Surrogate-model predictions

Crystal	Method	Work of separation [J/m2]
Pnma YScO3(001) on F-43m TbNiSb(110)	estimated r2SCAN+rVV10	1.6
BaSe(100)/GeSe(100)	estimated r2SCAN+rVV10	0.5